Surrogate-model predictions

1. Fm-3m Co(100) on P-3m1 SrZn2As2(10-11): ML-estimated r2SCAN+rVV10 (remark: this method failed a lab check: work of separation) work of separation 1.89 J/m²
2. film of ruthenium (0001) (P6_3/mmc) on barium zinc fluoride (110) (Cmc2_1): ML-estimated r2SCAN+rVV10 (remark: this method failed a lab check: work of separation) work of separation 0.71 J/m²
3. gold (001) coating on fluorite-structured nickel disilicide (111): ML-estimated r2SCAN+rVV10 (remark: this method has passed no lab check, and failed one on pairs that react) work of separation 2.51 J/m²
4. film of niobium diantimonide (001) (C2/m) on Pt2Ge (10-10) (P-62m): ML-estimated r2SCAN+rVV10 work of separation 3.09 J/m²
5. Rh(111) on LaOBr(001) (matlockite structure): ML-estimated r2SCAN+rVV10 (remark: this method failed a lab check: a work of adhesion's change between two substrates) work of separation 0.55 J/m²
6. film of iridium (111) (Fm-3m) on distrontium germanide (010) (Pnma): ML-estimated r2SCAN+rVV10 (remark: this method failed a lab check: work of separation) work of separation 3.1 J/m²
7. film of magnesium diboride (0001) (P6/mmm) on Rb2PtC2 (11-20) (P-3m1): ML-estimated r2SCAN+rVV10 (remark: this method failed a lab check: work of separation) work of separation 1.25 J/m²
8. gold (111) coating on B-type pentoxide-structured niobium pentoxide (110): ML-estimated r2SCAN+rVV10 (remark: this method failed a lab check: a work of adhesion's change between two substrates) work of separation 0.68 J/m²